Estimates from a network trained on simulations for possibly hypothetical materials

Calculations on Li₈Sn₃ in I4/m with ML-r2SCAN (remark: probably metallic, and in good metals electrons carry most of the heat) yield an amorphous limit of the lattice thermal conductivity of 0.79 W m⁻¹ K⁻¹.
Calculations on SiGe₄Ir₂W₆ in R3̄ with ML-r2SCAN (remark: probably metallic, and in good metals electrons carry most of the heat) yield an amorphous limit of the lattice thermal conductivity of 0.9 W m⁻¹ K⁻¹.
With ML-r2SCAN, we obtain for RbY₂Ga₁₀Pd₄ in P2₁/c (remark: probably metallic, and in good metals electrons carry most of the heat) an amorphous limit of the lattice thermal conductivity of 0.64 W m⁻¹ K⁻¹.
With ML-r2SCAN, we obtain for LaY(BO₃)₂ in P2₁ an amorphous limit of the lattice thermal conductivity of 1.4 W m⁻¹ K⁻¹.